Surrogate-model predictions

Task: estimate the surrogate r2SCAN+rVV10 result for a film of Pt2Si (100) on Fe (100).
Answer: separation work 3.6 J m⁻²

Q: What does surrogate r2SCAN+rVV10 give for Cmc21 WP2(021) on Fd-3m PrPt2(100)?
A: The separation work is 3.16 J m⁻².

Task: estimate the surrogate r2SCAN+rVV10 result for a film of TmMg (110) on Cu3TaS4 (110) (remark: this method failed a lab check: work of separation).
Answer: separation work 2.05 J m⁻²

Q: What does surrogate r2SCAN+rVV10 give for Pm-3m TmIn3(110) on Pnma Pd3B(001)?
A: The separation work is 2.79 J m⁻².

Task: estimate the surrogate r2SCAN+rVV10 result for Zr (0001)/ZnO (10−10) (remark: this method failed a lab check: a work of adhesion's change between two substrates).
Answer: ideal work of separation (W_sep) 2.81 J m⁻²

Task: estimate the surrogate r2SCAN+rVV10 result for C2/m As2Te3(100) on P4/nmm LaOCl(001).
Answer: separation work 0.21 J m⁻²

Task: estimate the surrogate r2SCAN+rVV10 result for a film of MgPd (110) on Cr3C (010).
Answer: separation work 3.6 J m⁻²

Q: What does surrogate r2SCAN+rVV10 give for a film of NbIr (110) on Pt (100)?
A: The separation work is 6.78 J m⁻².

Task: estimate the surrogate r2SCAN+rVV10 result for W(110) on V-ended SrVO3(001) (cubic perovskite structure) (remark: this method has passed no lab check, and failed one on pairs that react).
Answer: ideal work of separation (W_sep) 3.13 J m⁻²

Task: estimate the surrogate r2SCAN+rVV10 result for a film of Ta2GaC (0001) on MoN (11-20).
Answer: separation work 4.56 J m⁻²

Task: estimate the surrogate r2SCAN+rVV10 result for a film of SrPd2 (111) on Ag (110).
Answer: separation work 1.8 J m⁻²

Task: estimate the surrogate r2SCAN+rVV10 result for Fm-3m Au(111) on Pm-3m TmAu(110).
Answer: separation work 2.79 J m⁻²

Q: What does surrogate r2SCAN+rVV10 give for a film of Gd3BiO3 (20-1) on tetragonal PbTiO3 (100)?
A: The separation work is 1.72 J m⁻².

Task: estimate the surrogate r2SCAN+rVV10 result for a film of CuBS2 (101) on LiCl (100).
Answer: separation work 0.38 J m⁻²

Task: estimate the surrogate r2SCAN+rVV10 result for a film of WN (10-10) on Bi2In4S9 (100) (remark: this method failed a lab check: work of separation).
Answer: separation work 0.38 J m⁻²

Q: What does surrogate r2SCAN+rVV10 give for a film of CuAu3 (100) on Y2C3 (100)?
A: The separation work is 2.71 J m⁻².

Q: What does surrogate r2SCAN+rVV10 give for a film of tetragonal GeO2 (100) on Hf2N2S (01-11)?
A: The separation work is 0.82 J m⁻².

Task: estimate the surrogate r2SCAN+rVV10 result for a film of Pd3Sn (110) on Nb2Se (100).
Answer: separation work 2.55 J m⁻²

Task: estimate the surrogate r2SCAN+rVV10 result for a film of CdP2 (100) on RbO (011).
Answer: separation work 0.41 J m⁻²

Task: estimate the surrogate r2SCAN+rVV10 result for a film of monoclinic MoO2 (10-1) on RbO (011) (remark: this method failed a lab check: work of separation).
Answer: separation work 0.65 J m⁻²

Task: estimate the surrogate r2SCAN+rVV10 result for Fm-3m Cu(111) on C2/m In2Ge2O7(010) (remark: this method failed a lab check: work of separation).
Answer: separation work 1.48 J m⁻²

Task: estimate the surrogate r2SCAN+rVV10 result for a film of Co2FeAl (100) on TiB (001).
Answer: separation work 4.63 J m⁻²

Task: estimate the surrogate r2SCAN+rVV10 result for a film of AlB2 (0001) on ZrGe2 (010).
Answer: separation work 3.27 J m⁻²

Task: estimate the surrogate r2SCAN+rVV10 result for a film of CuAl (10-1) on KTbS2 (10-11) (remark: this method failed a lab check: work of separation).
Answer: separation work 0.94 J m⁻²